Surrogate-model predictions

Task: estimate the ML-estimated r2SCAN+rVV10 result for P-4m2 Ga2AsP(112) [zincblende (110)] on Cmc21 Sr2Nb2O7(010).
Answer: ideal work of separation 0.85 J m⁻²

Task: estimate the ML-estimated r2SCAN+rVV10 result for Imm2 Cu2GeTe3(121) on I-4 InPS4(100) (remark: this method failed a lab check: work of separation).
Answer: ideal work of separation 0.59 J m⁻²

Task: estimate the ML-estimated r2SCAN+rVV10 result for P4/nmm ThOTe(001) on I-42m Cu2CdGeSe4(001).
Answer: ideal work of separation 0.51 J m⁻²

Task: estimate the ML-estimated r2SCAN+rVV10 result for Zn(10-10) grown on SrCaGe(100) (remark: this method failed a lab check: work of separation).
Answer: ideal work of separation 1.19 J m⁻²

Task: estimate the ML-estimated r2SCAN+rVV10 result for Ir(100) grown on LaZn5(11-21).
Answer: ideal work of separation 4.51 J m⁻²

Task: estimate the ML-estimated r2SCAN+rVV10 result for Nb3Te(110) grown on K3Bi(0001) (remark: this method failed a lab check: work of separation).
Answer: ideal work of separation 0.94 J m⁻²

Q: What does ML-estimated r2SCAN+rVV10 give for Im-3m Nb(110) on I4/mcm Pt3Ge(211)?
A: The ideal work of separation is 4.73 J m⁻².

Q: What does ML-estimated r2SCAN+rVV10 give for ZrPtGe(001) grown on Rb2PtCl6(111) (remark: this method failed a lab check: work of separation)?
A: The ideal work of separation is 0.93 J m⁻².

Q: What does ML-estimated r2SCAN+rVV10 give for CuAl2(101) grown on Sn2S3(001) (remark: this method failed a lab check: work of separation)?
A: The ideal work of separation is 0.91 J m⁻².

Task: estimate the ML-estimated r2SCAN+rVV10 result for Ta3AlC2(0001) grown on TlSe(100) (remark: this method failed a lab check: work of separation).
Answer: ideal work of separation 2.43 J m⁻²

Task: estimate the ML-estimated r2SCAN+rVV10 result for P3221 SiO2(10-10) on Fdd2 PtF4(010).
Answer: ideal work of separation 2.51 J m⁻²

Q: What does ML-estimated r2SCAN+rVV10 give for F-43m SiC(111)A on R-3 Ba2BiSbO6(0001)?
A: The ideal work of separation is 2.7 J m⁻².

Q: What does ML-estimated r2SCAN+rVV10 give for CuRhO2(01-12) grown on NbFeSb(110)?
A: The ideal work of separation is 2.81 J m⁻².

Q: What does ML-estimated r2SCAN+rVV10 give for Pt(100) grown on MgAg(111)?
A: The ideal work of separation is 3.95 J m⁻².

Task: estimate the ML-estimated r2SCAN+rVV10 result for SnO2(110) grown on MgS(100).
Answer: ideal work of separation 0.84 J m⁻²

Q: What does ML-estimated r2SCAN+rVV10 give for VN(100) grown on Rb2CaH4(001) (remark: this method failed a lab check: work of separation)?
A: The ideal work of separation is 0.47 J m⁻².